Neural-network predictions for real and hypothetical materials (not calculations)

We ran ML-r2SCAN+rVV10 on amorphous Ir68Al32 oxynitride with 37% N (remark: a learned potential made the glass) and found that its Young's modulus is 130 GPa.